crystal; space group; system; functional; remark; result
W; -; single cobalt impurity atom; ML-r²SCAN; -; enthalpy of dissolution of the solute from its elemental form 1.19 eV
PbMn4O8; C2/m; (131) surface, from the bulk band edges; ML-r²SCAN; -; IP 5.68 eV
ScRh on CdZnTe2(110); -; -; ML-r²SCAN; -; interface energy 0.45 J m⁻²
HfSiO₄ with a crystalline Be metal gate, with 2 interfacial O atoms per nm²; -; -; ML-r²SCAN; "a learned potential made the glass; this method failed a lab check"; effective work function 4.13 eV